A fitted model's guesses (not calculations):

## K3Mg4Cr3Te9S in P2
ML-r²SCAN results
remark: without LO-TO splitting
highest phonon wavenumber at q = 0 (without LO–TO splitting): 349 cm-1

## NaLiNi(PO4)F in P2_1/c
ML-r²SCAN+U results
remark: without LO-TO splitting
highest phonon wavenumber at q = 0 (without LO–TO splitting): 1123 cm-1

## CaZrN2 in I41/amd
ML-r²SCAN results
remark: without LO-TO splitting
highest phonon wavenumber at q = 0 (without LO–TO splitting): 528 cm-1

## LuZn3Ce3F21 in P42_12
ML-PBE0 results
remark: without LO-TO splitting
highest phonon wavenumber at q = 0 (without LO–TO splitting): 566 cm-1

## MgZnTi2O6 in C2/c
ML-r²SCAN results
remark: without LO-TO splitting
highest phonon wavenumber at q = 0 (without LO–TO splitting): 817 cm-1

## Sr8LuAl3In4S20 in P1
ML-r²SCAN results
remark: without LO-TO splitting
highest phonon wavenumber at q = 0 (without LO–TO splitting): 493 cm-1

## CaFe3V4O12 in P1
ML-r²SCAN+U results
remark: without LO-TO splitting
highest phonon wavenumber at q = 0 (without LO–TO splitting): 716 cm-1

## CaMnBeAs2 in P3m1
ML-r²SCANh results
remark: without LO-TO splitting
highest phonon wavenumber at q = 0 (without LO–TO splitting): 436 cm-1

## YH2IO6 in P21/c
ML-r²SCAN results
remark: without LO-TO splitting
highest phonon wavenumber at q = 0 (without LO–TO splitting): 3346 cm-1

## KLi2LaP2 in Pmm2
ML-r²SCAN results
remark: without LO-TO splitting
highest phonon wavenumber at q = 0 (without LO–TO splitting): 400 cm-1

## Ca3(BO3)2 in P2_12_12
ML-r²SCAN+U results
remark: without LO-TO splitting
highest phonon wavenumber at q = 0 (without LO–TO splitting): 1332 cm-1

## Zr(CO3)2 in P2_1/c
ML-r²SCAN+rVV10 results
remark: without LO-TO splitting
highest phonon wavenumber at q = 0 (without LO–TO splitting): 1616 cm-1

## MgZnIn4Po2N8 in Pc
ML-r²SCANh results
remark: without LO-TO splitting
highest phonon wavenumber at q = 0 (without LO–TO splitting): 695 cm-1

## Ge4O3Se in R3m
ML-r²SCAN+rVV10 results
remark: without LO-TO splitting
highest phonon wavenumber at q = 0 (without LO–TO splitting): 613 cm-1

## Zn2Ga3Ag3HgTe9 in Cm
ML-r²SCAN+rVV10 results
remark: without LO-TO splitting
highest phonon wavenumber at q = 0 (without LO–TO splitting): 218 cm-1

## SnSiB2As4O13 in P21
ML-HSE06 results
remark: without LO-TO splitting
highest phonon wavenumber at q = 0 (without LO–TO splitting): 1389 cm-1

## KBi3Rh3AuS8 in Ibam
ML-r²SCANh results
remark: without LO-TO splitting
highest phonon wavenumber at q = 0 (without LO–TO splitting): 378 cm-1

## Sr3Ti2O7 in Pba2
ML-r²SCAN results
remark: without LO-TO splitting
highest phonon wavenumber at q = 0 (without LO–TO splitting): 753 cm-1

## InIrPO6 in P-31c
ML-r²SCAN+U results
remark: without LO-TO splitting
highest phonon wavenumber at q = 0 (without LO–TO splitting): 842 cm-1

## CaPt3Al in P4/nmm
ML-r²SCAN results
remark: without LO-TO splitting
highest phonon wavenumber at q = 0 (without LO–TO splitting): 401 cm-1

## C5H2F4N2 in P21/c
ML-r²SCAN results
remark: without LO-TO splitting
highest phonon wavenumber at q = 0 (without LO–TO splitting): 3092 cm-1

## AlTaO4 in C2/m
ML-r²SCAN0 results
remark: without LO-TO splitting
highest phonon wavenumber at q = 0 (without LO–TO splitting): 995 cm-1

## Fe7Hf5O18 in P1
ML-r²SCAN+U+rVV10 results
remark: without LO-TO splitting
highest phonon wavenumber at q = 0 (without LO–TO splitting): 724 cm-1

## Ca32Al21Ga8Ru3 in Pmm2
ML-r²SCAN results
remark: without LO-TO splitting
highest phonon wavenumber at q = 0 (without LO–TO splitting): 353 cm-1

## Mg3AlGa5Fe2Te14 in P6_3/mmc
ML-r²SCAN+rVV10 results
remark: without LO-TO splitting
highest phonon wavenumber at q = 0 (without LO–TO splitting): 309 cm-1

## BiSiTe3 in R-3
ML-r²SCAN+rVV10 results
remark: without LO-TO splitting
highest phonon wavenumber at q = 0 (without LO–TO splitting): 493 cm-1

## Ra2SrTeO6 in Fm-3m
ML-r²SCAN results
remark: without LO-TO splitting
highest phonon wavenumber at q = 0 (without LO–TO splitting): 737 cm-1

## ZnH2 in I-42d
ML-r²SCAN+rVV10 results
remark: without LO-TO splitting
highest phonon wavenumber at q = 0 (without LO–TO splitting): 2054 cm-1

## PbSi2S6 in C2/c
ML-r²SCAN results
remark: without LO-TO splitting
highest phonon wavenumber at q = 0 (without LO–TO splitting): 585 cm-1

## Zr2TiPt4Bi4 in I-42m
ML-r²SCAN results
remark: without LO-TO splitting
highest phonon wavenumber at q = 0 (without LO–TO splitting): 230 cm-1

## K2RbPa3Se2S4O3 in P-1
ML-r²SCAN results
remark: without LO-TO splitting
highest phonon wavenumber at q = 0 (without LO–TO splitting): 689 cm-1

## Al5SnAs3Te in Cm
ML-r²SCAN+rVV10 results
remark: without LO-TO splitting
highest phonon wavenumber at q = 0 (without LO–TO splitting): 397 cm-1